CuPtS2 in #47 by ML-r²SCAN -> unscreened plasma frequency 3.5 eV